B20H30N2O6P2 (P3c1) by ML-r2SCAN+rVV10 → CBM effective mass 3.8 m₀
C7H6ClNS (P-1) by ML-r2SCAN+rVV10 → CBM effective mass 4.8 m₀
RbYMnSe3 (P21/c) by ML-r2SCAN+rVV10 → CBM effective mass 2.32 m₀
Cs3KCd2Br8 (P-3m1) by ML-r2SCAN+rVV10 → CBM effective mass 0.43 m₀
K3TlS3 (C2/m) by ML-r2SCAN+rVV10 → CBM effective mass 0.45 m₀
K2Se2O7 (P1) by ML-HSE06 with spin-orbit coupling where it matters, over all directions → CBM effective mass 0.75 m₀
InGa2S4 (Imm2), carriers: electrons by ML-HSE06 with spin-orbit coupling where it matters, over all directions → CBM effective mass 0.67 m₀
BeCa2S3 (Imm2) by ML-r2SCAN+rVV10 → CBM effective mass 0.48 m₀
ZnGaSe2 (Pnnm) by ML-r2SCAN+rVV10 → CBM effective mass 0.35 m₀
Nb2O5 (Cmcm) by ML-r2SCAN → CBM effective mass 1.14 m₀
MgBBr2N3F6 (P-3m1) by ML-r2SCAN+rVV10 → CBM effective mass 2.49 m₀
K6NpIn3Tc2Br18 (P-1) by ML-r2SCAN+U+rVV10 → CBM effective mass 9.2 m₀
K2MgBr2Cl2 (I4/mmm) by ML-r2SCAN+rVV10 → CBM effective mass 0.40 m₀
La9Pr3U2O24 (P3) by ML-r2SCAN+rVV10 → CBM effective mass 25.4 m₀
AsSbSe3 (Pnma) by ML-r2SCAN+rVV10 → CBM effective mass 0.247 m₀
Ir2In2Hf3S8 (C2/m) by ML-r2SCAN → CBM effective mass 0.78 m₀
Tl2USnS4 (P2/m) by ML-r2SCAN+rVV10 → CBM effective mass 4.1 m₀
KTaH2Br8 (P-1) by ML-r2SCAN+rVV10 → CBM effective mass 3.0 m₀
KRb5MgSnF12 (P-1) by ML-r2SCAN → CBM effective mass 0.67 m₀
Sr2OsN3 (P21) by ML-r2SCAN → CBM effective mass 3.8 m₀
N15H14O4 (P-1) by ML-r2SCAN+rVV10 → CBM effective mass 19.8 m₀
NbCrWO6 (Pnma) by ML-r2SCAN+U → CBM effective mass 1.73 m₀
MnAl2Fe2Br4Cl8 (R-3c) by ML-r2SCAN+U → CBM effective mass 26.7 m₀
KCuZnBr5 (C2/c) by ML-r2SCAN+rVV10 → CBM effective mass 5.9 m₀
NaH2I3 (P21/m) by ML-r2SCAN+rVV10 → CBM effective mass 0.66 m₀
AuMo(SO4)2 (C2/m) by ML-r2SCAN → CBM effective mass 2.65 m₀
NaZn4P3 (P4/mmm) by ML-r2SCAN → CBM effective mass 0.264 m₀
CuB11S12O54 (P1) by ML-r2SCAN+rVV10 → CBM effective mass 21.3 m₀
LiScP2S6 (P-31c) by ML-r2SCAN+rVV10 → CBM effective mass 2.38 m₀
Cs4Rb2Sn3O9 (C2) by ML-r2SCAN → CBM effective mass 0.45 m₀
Fe3NiO8 (C2/m) by ML-r2SCAN+U+rVV10 → CBM effective mass 1.66 m₀
Sr2GaNbO6 (C2/m) by ML-r2SCAN → CBM effective mass 1.65 m₀